Wherever a method is named below, the value is a machine-learned estimate of what it would give, not a calculation or measurement. Some random noise has been added.

With the ML-r2SCAN functional, the work of separation for Ga2O3(11-20) (corundum structure) coated with Rh(001), with Al at 0.91 monolayer coverage at the boundary (remark: not checked against measurements) works out to 2.5 J/m2.
With ML-HSE06, the complex binding energy (sum of the two neutral formation energies minus that of the neutral pair) for a single Co interstitial with a single Al interstitial as its nearest neighbour in bixbyite Sc2O3 is 1.0 eV.
With exchange and correlation described by ML-HSE06, the pair binding strength (energy by which the neutral pair lies below its separate neutral constituents) for Ru at an interstitial site adjacent to the C_Si substitutional defect in SiGe (F-43m) is about 0.31 eV.
Applied to substitutional Ru on the Ge site adjacent to Sc on the Ge sublattice in SiGe, ordered as zinc blende (the real alloy is random), ML-HSE06 gives the pair dissociation energy (energy needed to split the neutral pair into isolated neutral defects) as 0.71 eV.
The entry for the Mn interstitial at the buried interface of HfRu-covered Si(001) (remark: an idealized interface) records the ML-r2SCAN segregation energy (dopant energy at the best interface site minus that inside the semiconductor) as about -1.9 eV.
With ML-r2SCAN, the best-site segregation energy for a substitutional Mg atom at the interface of NbGe2 on Si(111) (remark: an idealized interface) is -2.8 eV.
The ML-r2SCAN data give the bulk-to-interface transfer energy (dopant energy at the best interface site minus that in the semiconductor) for substitutional B on the Si site in the interfacial region of Rh2Si/Si(110) (remark: an idealized interface) as -0.2 eV.
For the Ru_i defect at the interface of SiGe(001) with an overlayer of Ir2Si (remark: an idealized interface), ML-r2SCAN gives the interfacial segregation energy as -2.3 eV.
The ML-r2SCAN result for the interfacial work of separation (both surfaces relaxed, impurity retained by the one that binds it more strongly) of the Mo(110)/B-ended aluminium diboride-type TiB2(0001) interface with S at a coverage of 0.67 ML (remark: not checked against measurements) is about 0.5 J/m2.
ML-r2SCAN relaxed film-substrate work of separation for Ti(0001) bonded to ZnF2(100) (rutile structure) with an amount of S equivalent to 0.20 ML in between (remark: not checked against measurements): 2.5 J/m2.
Result for the Cr/SiGe(001) interface with an interstitial Au atom (remark: an idealized interface), ML-r2SCAN level, energy of segregation (dopant at the optimal interface site minus dopant in the semiconductor): about -2.7 eV.
